{"formula": "LaAl0.25Sc0.75O3/PbHf0.5Ge0.5O3 interface, strained to LaScO3 (001)", "xc": "an ML model of a dielectric-dependent hybrid + SOC", "remark": "this method failed a lab check", "electron barrier from the first layer into the second layer [eV]": -2.23}
{"formula": "Zn3Al8Sc3Zr4", "sg": "Pm", "xc": "ML-r2SCAN", "K0 [GPa]": 101}
{"formula": "rubidium tantalate", "sg": "R-3", "xc": "ML-HSE06", "estimated energy gap [eV]": 6.04}
{"formula": "β-(Al0.375Ga0.625)2O3/β-Al0.25In0.5Ga1.25O3 interface, strained to β-Al0.5In0.25Ga1.25O3 (−201)", "xc": "an ML model of a dielectric-dependent hybrid + SOC", "remark": "this method failed a lab check", "hole barrier from the first layer into the second layer [eV]": -0.42}
{"formula": "Al2Ni5Sr", "sg": "P-1", "case": "aluminum–nickel anti-site defect pair, charge: 0", "xc": "ML-r2SCAN", "energy cost of swapping two nearby atoms [eV]": 0.82}
{"formula": "Ta3Bi/HfO2", "xc": "ML-r2SCAN", "remark": "a learned potential made the glass; this method failed a lab check", "EWF [eV]": 3.99}
{"formula": "Sr7Nd4Nb6Zn3PtO33", "sg": "C2/c", "xc": "ML-HSE06", "remark": "4f levels left out", "estimated energy gap [eV]": 3.69}
{"formula": "Ga2Mg2O5", "sg": "Pbcm", "xc": "ML-r2SCAN", "hole eff. mass [m₀]": 3.05}
{"formula": "(001) Zn5Sr2P2 surface", "sg": "C2/m", "xc": "ML-RPBE", "adsorption energy of atomic sulfur at the GGA-RPBE level [eV]": -1.47}
{"formula": "AlInBeSiN4", "sg": "Pc", "xc": "ML-HSE06", "estimated energy gap [eV]": 4.37}
{"formula": "Cu2ZnSnTe2S2", "sg": "C2", "case": "Zn vacancy", "xc": "ML-r2SCAN with HSE06 band edges", "remark": "further charges may be stable", "(0/1-) thermodynamic transition level above the valence band edge [eV]": 0.04}
{"formula": "La2BiO2(101)/Ag(100) interface", "xc": "ML-r2SCAN+rVV10", "remark": "this method failed a lab check", "work of interfacial separation [J/m2]": 1.08}